# Predictions of a model fitted to DFT for real and hypothetical materials

Compound, Theory, Interfacial energy σ [J m⁻²]
TiGe2 on 4H-SiC(000-1), ML-r2SCAN, 1.63
ScSn2 on GaAs(110), ML-r2SCAN, 0.15
Ga2AsP(001) with a tungsten diphosphide overlayer, ML-r2SCAN, 1.50
InAlAs2(110) with a RhPb overlayer, ML-r2SCAN, 0.45
Ga2AsP(110) with a rhodium overlayer, ML-r2SCAN, -0.69
InAlAs2(001) with a rhodium germanide overlayer, ML-r2SCAN, 0.94
InGaP2(001) with a TiCr2 overlayer, ML-r2SCAN, -0.19
Ti3Cu4 on In2AsP(001), ML-r2SCAN, -0.59
4H-SiC(000-1) with a Sr5Si3 overlayer, ML-r2SCAN, 1.60
beryllium telluride (001) with a PtCoO2 overlayer, ML-r2SCAN, -3.27
gallium phosphide (001) with a Sc3Si5 overlayer, ML-r2SCAN, 0.15
NiZn on c-BN(001), ML-r2SCAN, 4.50
zinc oxide (000-1) with an YPt2 overlayer, ML-r2SCAN, -1.85
"Hf5Si3 on Si(111), with segregated Li", ML-r2SCAN, 0.80
boron phosphide (001) with a Pd2Ge overlayer, ML-r2SCAN, 1.13
InGaAs2(110) with a La3Se4 overlayer, ML-r2SCAN, 0.53
gallium arsenide (110) with a NbPt2 overlayer, ML-r2SCAN, 1.02
indium phosphide (110) with a dicobalt silicide overlayer, ML-r2SCAN, 1.37
aluminum antimonide (110) with a LaPd5 overlayer, ML-r2SCAN, -0.62
germanium(111) with a potassium overlayer, ML-r2SCAN, -0.02
germanium(001) with a Ca5Si3 overlayer, ML-r2SCAN, -0.25
gallium phosphide (110) with a dimolybdenum boride overlayer, ML-r2SCAN, 1.44
WB on ZnO(10-10), ML-r2SCAN, 2.06
beryllium telluride (001) with an Y2In overlayer, ML-r2SCAN, -0.87
indium phosphide (001) with a dizirconium silicide overlayer, ML-r2SCAN, -0.24
PdSn on 6H-SiC(000-1), ML-r2SCAN, 1.68
indium arsenide (110) with an YCu2 overlayer, ML-r2SCAN, -0.82
silicon(110) with a pentatungsten trisilicide overlayer, ML-r2SCAN, 1.42
diamond(111) with a hafnium dihydride overlayer, ML-r2SCAN, 2.87
zinc oxide (0001) with a pentamolybdenum trisilicide overlayer, ML-r2SCAN, 1.05
zinc selenide (110) with an YIn overlayer, ML-r2SCAN, -1.54
Hf2Au on InP(110), ML-r2SCAN, -0.11